ML-r2SCAN predicts that the BiGaNb6 (221) surface in Pm-3, #200 has a work function Φ of 3.8 eV.
ML-r²SCAN+rVV10 gives amorphous Si14.8B8.3Al7.9Ge5O64 (remark: a learned potential made the glass) a formation energy E_f of -2.7 eV/atom.
ML-r²SCAN+rVV10 gives rock-salt CdO(100) on cubic RuS2(100), lattice match 2 (remark: this method failed a lab check) a separation work of 0.9 J/m2.
ML-r2SCAN predicts that amorphous S45Ni15Te40 (remark: a learned potential made the glass) has an εs of 21.
ML-r²SCAN+rVV10 gives amorphous germanium-antimony-selenium (12 at.% Ge, 41 at.% Sb and 47 at.% Se) (remark: a learned potential made the glass) a ρ of 5.3 g/cm³.
ML-RPBE gives the AlZnLa (001) surface in C2/m, #12 a RPBE-calculated hydrogen adsorption energy ΔE_H* of -0.3 eV.
ML-r2SCAN predicts that a dilute Ge solute in W in Pm-3n has a heat of solution with respect to the pure elemental solute of 0.8 eV.
ML-r2SCAN gives crystalline MoWC2 on top of amorphous HfO2, interfacial oxygen 4.5 nm⁻² (remark: a learned potential made the glass; this method failed a lab check) an effective metal work function of 4.5 eV.
ML-r2SCAN predicts that the Zn2Br5Cl (001) surface in Pmma, #51 has an E_vac − E_VBM of 6.9 eV.
ML-r²SCAN+rVV10 predicts that Pm-3m ZrIr3(100) on Cmcm Sr2Ta2O7(010), fit 2 (remark: this method failed a lab check) has a separation work of 1.5 J/m2.
ML-HSE06 gives Be2AuAlS4 in I-42m an E_f of -0.9 eV/atom.
ML-r2SCAN predicts that amorphous Si19.9Y16.8Ti2.3O43.9N17.1 (remark: a learned potential made the glass) has an energy of formation of -2.8 eV/atom.